A fitted model's guesses for known or invented materials

- As1 Au1 S1 [Pca2₁], Cl-on-S substitution, in the growth that favours it most: ML-r²SCAN+rVV10 with HSE06 band edges (remark: further charges may be stable) defect formation energy at mid-gap 1.44 eV
- Al14 Mg9 Mo7 Pt12 [I-4m2]: ML-r2SCAN formation enthalpy -0.72 eV/atom
- La₂O₂Te (103) on LuN (100): ML-r²SCAN+rVV10 with HSE06 band edges VBO (film − the substrate) -0.27 eV
- C1 Cr1 Ga1 Sc2 [P4/mmm]: ML-r2SCAN predicted band gap 0.00 eV
- Sr0.5Ca0.5HfO3/BiAl0.25Sc0.75O3 on PrScO3(001): an ML model of a dielectric-dependent hybrid + spin-orbit coupling (remark: this method failed a lab check) CBO (second layer − the first layer) -1.79 eV
- Cs1 Mo1 O8 V1 Zn2 [P-1]: ML-r2SCAN predicted band gap 3.55 eV
- In0.0625Ga0.9375As0.75Sb0.25/GaAs on GaAs(001): ML-HSE06 + spin-orbit coupling (remark: this method failed a lab check) CBO (second layer − the first layer) 0.03 eV
- Fe2 Nb3 Ti4 [P-1]: ML-r2SCAN shear modulus 50 GPa
- ReN [P-6m2]: ML-r2SCAN direction-averaged coefficient of linear thermal expansion (CLTE) at room temperature 5.0 ppm/K
- YSiOBrF3 [Pm]: ML-r2SCAN formation enthalpy -3.27 eV/atom
- N2 Ni1 O6 [Pmn2₁]: ML-r²SCAN+U formation enthalpy -0.56 eV/atom
- Ag1 As1 Sr1 [P6₃/mmc]: ML-r²SCAN and r²SCAN+rVV10 static dielectric constant 22.8
- Ho(C₂O₄)F·4H₂O [C2/c]: ML-r²SCAN+rVV10 electron band mass 6.0 m_0
- Pd1 Y2 [Pnma], interchange of one Pd atom and one Y atom, charge: 0: ML-r2SCAN swap energy ΔE_swap for two nearby atoms 2.55 eV
- As1 Au1 O4 [C2/c], Cl-on-O substitution: ML-HSE06 (remark: further charges may be stable) (0/-) level relative to the valence band maximum 3.19 eV
- glassy Si₀.₅₇B₀.₄₃O₀.₉₄₉N₀.₅₅₇: ML-r²SCAN+rVV10 (remark: a learned potential made the glass) formation energy relative to the pure elements -2.04 eV/atom
- β-AlIn0.25Ga0.75O3/β-AlGaO3 on β-Al0.75In0.5Ga0.75O3(001): an ML model of a dielectric-dependent hybrid + spin-orbit coupling (remark: this method failed a lab check) VBO (first layer − the second layer) -0.04 eV
- junction between β-Al₀.₇₅Ga₁.₂₅O₃ and β-AlGaO₃, strained to β-Al₁.₅Ga₀.₅O₃ (010): an ML model of a dielectric-dependent hybrid + spin-orbit coupling (remark: this method failed a lab check) CBO (second layer − the first layer) 0.33 eV
- As1 Fe1 S3 [C2/m], Se-on-S substitution, in the growth that favours it most: ML-r²SCAN+rVV10 with HSE06 band edges (remark: further charges may be stable) defect formation energy at mid-gap 0.08 eV
- C4H7KO6 [Cc], neutral H vacancy, H-rich: ML-r2SCAN E_f 2.08 eV
- melt-quenched amorphous W₄₆Co₃₉Ta₁₅: ML-r2SCAN (remark: a learned potential made the glass; the modulus is about 15% above a fully relaxed glass's) Young's modulus 195 GPa
- Pd2O3 [P-3m1], O migration by the interstitial mechanism, path: the easiest: ML-r²SCAN on a learned potential's paths migration energy 1.12 eV
- Al4 Co3 Nb5 Pd2 Y4 [P-1]: ML-r2SCAN formation enthalpy -0.37 eV/atom
- perovskite CaSnO₃ (001) on Cu₃NbSe₄ (100): ML-r²SCAN+rVV10 with HSE06 band edges VBO (film − the substrate) -2.15 eV